Estimated by a model fitted to DFT

m-HfO₂, pair made of an Ag atom occupying a Hf lattice site and a Ba atom occupying a Hf lattice site (AgHf–BaHf) by estimated HSE06 => Eb for Ag_Hf′ + Ba_Hf′ -> (Ag_Hf-Ba_Hf)′′ (> 0 is attractive) 1.4 eV
θ-Al₂O₃, pair made of a B atom occupying an Al lattice site and a S atom occupying an O lattice site (BAl–SO) by ML-estimated HSE06 (remark: shallow levels aren't counted) => trap depth Ec − Et (2+/0) 5 eV
4H-SiC, pair made of a Mg atom occupying a Si lattice site and a S atom occupying a Si lattice site (MgSi–SSi) by ML-HSE06 (remark: shallow levels aren't counted) => trap level Et − Ev (1+/0) 0.4 eV